We used a machine-learned model to estimate what the named method would give for every value below; these are not calculations or measurements. Some random noise has been added.

For reference, the ML-estimated HSE06 hybrid DFT Eb for neutral defects (positive if bound) for a C interstitial complexed with an O self-interstitial in α-stannous oxide is 0.88 eV.
Turning to Be on Hf's site next to interstitial Cu in monoclinic HfO2 (P21/c), the ML-estimated HSE06 hybrid DFT association energy for neutral defects (energy cost of separating the pair) amounts to 5.2 eV.
Method: ML-estimated HSE06 hybrid DFT; property: association energy (neutral defects, > 0 is attractive); structure: a pair made of a Ge dopant on a Ca site and a S dopant on a F site in fluorite calcium fluoride; value: 7.1 eV.
The binding energy (positive if they attract) (between neutral defects) obtained with ML-estimated HSE06 hybrid DFT for Ca on Si's site next to interstitial C in zinc-blende SiGe (F-43m, an ordered alloy) is 1.9 eV.
For the binding energy Eb (neutral defects, positive means attraction) of an interstitial Ta atom complexed with a substitutional Be dopant in Ge, ML-estimated HSE06 hybrid DFT yields 2.01 eV.
Modelling As occupying one Si site located at the Si(001)/TaRh3 boundary (remark: an idealized interface) with ML-estimated r2SCAN meta-GGA, one finds that the segregation energy per dopant atom is -0.98 eV.
Within ML-estimated r2SCAN+rVV10, the relaxed separation energy per unit area for Co(0001) in contact with ZrO2(101) (tetragonal zirconia type) across an interface containing 8.8e14 atoms/cm² of B (remark: this method failed a lab check: a work of adhesion's change between two substrates) comes to about 1.91 J/m^2.
With the ML-estimated r2SCAN meta-GGA functional, the relaxed adhesion energy (work per area to split the interface, minimized over which surface keeps the impurity) for Mo(110)/HfO2(100) (polar orthorhombic hafnia type) with S at 0.91 monolayer coverage between film and substrate (remark: not checked against measurements) works out to 0.02 J/m^2.
This section concerns diamond cubic Si (Fd-3m) containing Ti at an interstitial site attached to the dopant-decorated vacancy Mg4V (remark: all defects neutral), whose stepwise interstitial binding energy in ML-estimated HSE06 hybrid DFT is 2.5 eV.
Turning to B-type pentoxide-structured Nb2O5(110) covered first with S at 1/3 monolayer coverage and then with Ir(111) (remark: this method failed a lab check: a work of adhesion's change between two substrates), the ML-estimated r2SCAN+rVV10 interfacial work of separation amounts to 0.6 J/m^2.
Turning to the Cl_i–Ti_i pair in germanium (Ge), the ML-estimated HSE06 hybrid DFT binding energy (positive if they attract) (between neutral defects) amounts to 0.5 eV.
